Calculated results with some random noise added

approximate HSE gives a pair made of a tin substitutional and chromium at an interstitial site in diamond cubic Si a binding energy of the complex (isolated defects minus complex) for n-type limit, EF = Ec of 0 eV.